Machine-learning estimates, not calculations

formula, method, W_sep [J m⁻²]
LaCuOSe(100) [P4/nmm]/LiI(110) [Fm-3m], estimated r2SCAN+rVV10, 0.61
HfO₂(100) [P4₂/nmc]/SrF₂(110) [Fm-3m], estimated r2SCAN+rVV10, 1.17